Estimated by a model fitted to DFT

At the surrogate HSE06 level, interstitial H next to interstitial vanadium (V, which isn't a vacancy) in C in Fd-3m shows a binding energy of the complex (Fermi level at the valence band maximum, positive = bound) of 0.06 eV. According to ML-HSE06, a complex of a Zn atom occupying an In lattice site and interstitial O in zinc-blende indium(III) phosphide in F4̄3m, #216 has a binding energy of the complex (Fermi level in the middle of the gap, positive = bound) of 0.12 eV.